A fitted model's guesses for known or invented materials:

ML-hybrid DFT (HSE06) run on Pb3Mn3(TeO6)(AsO4)2 (space group P321) finished: electronic contribution to the dielectric constant = 3.6